Learned estimates of DFT results for real and hypothetical materials (not calculations).

We ran ML-r2SCAN on Y24IBr7O8 in Imm2 and found that its second-order elastic constant C44 is 32 GPa.
We ran ML-r2SCAN+rVV10 and r2SCAN on Ce3As4 in I-43d and found that its second-order elastic constant C44 is 43 GPa.
We ran ML-r2SCAN on GaIrSn2 in P-31m and found that its second-order elastic constant C44 is 47 GPa.
We ran ML-r2SCAN on Y3TiP4 in Cmmm and found that its second-order elastic constant C44 is 69 GPa.